# Properties predicted by machine learning for real and hypothetical materials

formula & space group & case & method & surface energy [J m⁻²] \\
\hline
(010) BaIr2In3 surface & Cmcm & - & ML-r2SCAN+rVV10 & 1.04 \\
(110) Zr6Ta2O17 surface & Ima2 & - & ML-r2SCAN meta-GGA & 1.25 \\
CeRu4P12 & Im-3 & (110) surface & ML-r2SCAN meta-GGA & 1.64 \\
Zr3ScCr4Ge4H8 & P63/mmc & (0001) surface & ML-DFT (PBEsol) & 1.64 \\
PdTi2Se4 & C2/m & (10-1) surface & ML-r2SCAN meta-GGA & 0.30 \\
(100) Ni7Ge3 surface & C2/m & - & ML-r2SCAN meta-GGA & 1.63 \\
(103) vanadium trioxide surface & Immm & - & ML-r2SCAN+U & 1.28 \\
N & Imma & (011) surface & ML-r2SCAN+D4 & 0.03 \\